Estimates, from a fitted model

For each compound: ML-estimated indentation hardness [GPa]; ML-estimated volume per atom [Å³ per atom]; ML-estimated bulk modulus B [gigapascals]
TmCaO3: 6.3 13.79 120
InFe2B2: 8.2 10.67 150
Bi2Zn2Gd: 1.68 26.9 49
Sm1.46Dy1.54NbO7: 8.4 13.58 140
DyRe2: 8.0 18.49 210
tricopper silicide: 7.7 11.92 140
FeSb1.92As0.08: 4.56 20.2 90
Gd2.98Nd0.02Ga5O12: 13.3 11.87 170
Pt4.2Rh1.8 (space group Fm-3m): 0.81 14.66 270
Y0.64C0.36H1.88: 3.50 9.85 58
Cu3Pd0.989N0.85P0.15: 3.96 11.80 160
WTaAuC3: 12.5 11.69 260
RhHoSi2: 6.7 16.88 140
AlCoCr: 6.0 12.25 150
AgPrSrS3: 2.25 23.9 56
Ni2In4Y5 (space group Pbam): 3.85 23.6 70
Pb4CoLa2: 2.05 27.7 59
PbNb2N: 3.57 15.79 160
samarium iron garnet (Sm3Fe5O12): 11.2 12.22 160
TiGe6Co6 (space group P6/mmm): 10.3 12.93 180
Ta0.1V0.9C: 32.1 9.47 290
Co7Zr4Ge6: 10.4 14.36 170
TaHfO: 11.8 14.38 220
GeB: 12.9 13.17 120